- HfBa on amorphous HfO2: ML-r2SCAN meta-GGA (remark: a learned potential made the glass; this method failed a lab check) Φ_m,eff 3.27 eV
- tetragonal Zn5SeS4 [I-4m2], Al dopant on a Zn site (Al_Zn): ML-HSE06 hybrid DFT (remark: further charges may be stable) (+1/0) defect level above the top of the valence band 3.06 eV
- TiV2Tc2 [I4/mmm], (215) surface: ML-r2SCAN meta-GGA E_vac − E_F 3.93 eV
- Si1−xGex (x = 0.4375)/Si1−xGex (x = 0.6875) interface (substrate: Si(001)): ML-HSE06 with spin–orbit coupling (remark: this method failed a lab check) conduction-band edge of Si0.3125Ge0.6875 above that of Si0.5625Ge0.4375 0.10 eV
- orthorhombic NaLiPdSe2(130) surface [Cmc21], from the bulk band edges: ML-HSE06 hybrid DFT ionization potential (IP) 5.38 eV
- rhombohedral CaAl2As2 [R-3m], at 300 K: ML-r2SCAN meta-GGA κ_L (isotopically pure) 14.1 W/mK
- a-(HfO2)0.773(Al2O3)0.184(Nb2O5)0.043: ML-r2SCAN+rVV10 (remark: a learned potential made the glass) formation energy per atom -3.53 eV atom⁻¹
- YTa(PO4)2(SO4) [P-6c2]: ML-r2SCAN meta-GGA estimated E_g 3.69 eV
- trigonal Ac3Mg3Ge2SbO14 [P321]: ML-GW (G₀W₀@r2SCAN) estimated E_g 6.14 eV
- hexagonal Ge2MoS6 [P-6m2]: ML-r2SCAN+rVV10 (remark: without LO-TO splitting) top zone-centre optical mode 453 cm-1
- La7Ag2Te2 [Imm2]: ML-r2SCAN meta-GGA unscreened plasma frequency 1.76 eV
- triclinic C10H10O6 [P-1]: ML-r2SCAN meta-GGA r2SCAN electronic dielectric constant 2.84
- tetragonal CaMg8Au4(211) surface [I4/mmm]: ML-r2SCAN meta-GGA E_vac − E_F 3.60 eV
- MnW on amorphous HfO2: ML-r2SCAN meta-GGA (remark: a learned potential made the glass; this method failed a lab check) Φ_m,eff 3.96 eV
- monoclinic SbPF6 [Pm]: ML-r2SCAN+rVV10 G 6.5 GPa
- bilayer SbTe2: ML-r2SCAN+rVV10 (remark: this method failed a lab check) interfacial work of separation 0.362 J m-2
- cubic TlAgO6 [Pn-3]: ML-HSE06 hybrid DFT estimated E_g 1.46 eV
- Sc5Si3/Si(110) contact, with Sr segregation: ML-r2SCAN meta-GGA γ_int 0.55 J m-2
- triclinic K3Ta2NbAg6Se12 [P1]: ML-r2SCAN and r2SCAN+rVV10 total (electronic + ionic) dielectric constant 7.9
- trigonal AgScP2Se6 [P-31c]: ML-r2SCAN and r2SCAN+rVV10 total (electronic + ionic) dielectric constant 11.8
- single-layer MoSSe (Se side down) contacted by VSe2: ML-r2SCAN+rVV10 unrelaxed work of adhesion 0.32 J m-2
- monoclinic ZnReN3 [C2/m]: ML-r2SCAN meta-GGA K_0 61 GPa
- C2/c Pd5B2(100) on Fd-3m ZnRh2O4(100): ML-r2SCAN+rVV10 (remark: this method failed a lab check) separation work 2.99 J m-2
- cubic SrF2(110)/tetragonal Cs2HgO2(001): ML-r2SCAN+rVV10 (remark: this method failed a lab check) separation work 0.44 J m-2
- Mn62Mo38 amorphous alloy (at.%): ML-r2SCAN meta-GGA (remark: a learned potential made the glass; the modulus is about 15% above a fully relaxed glass's) E 124 GPa
- MgSe [F-43m], Se vacancy: ML-HSE06 hybrid DFT (remark: further charges may be stable) (0/−1) defect level above the top of the valence band 3.75 eV
- AlP1−xSbx (x = 0.4375)/In0.5Al0.1875Ga0.3125As interface (substrate: GaAs(001)): ML-HSE06 with spin–orbit coupling (remark: this method failed a lab check) conduction-band edge of In0.5Al0.1875Ga0.3125As above that of AlP0.5625Sb0.4375 -0.17 eV
- monoclinic Y2Ge2O7 [C2/m], Ge interstitial (Ge_i): ML-DD-RSH-CAM (remark: further charges may be stable) (+1/0) defect level above the top of the valence band 5.58 eV
- a-Mo66Zr10N24 (at.%, ρ = 2.412 g/cm³): ML-r2SCAN+rVV10 (remark: a learned potential made the glass) formation energy per atom -0.11 eV atom⁻¹
- monoclinic VTeSe4 [C2/m]: ML-HSE06 hybrid DFT estimated E_g 0.00 eV
- a-(HfO2)0.964(Al2O3)0.036: ML-r2SCAN+rVV10 (remark: a learned potential made the glass) E 153 GPa
- TlTiF4 [P4/nmm]: ML-r2SCAN+U (remark: without LO-TO splitting) top zone-centre optical mode 592 cm-1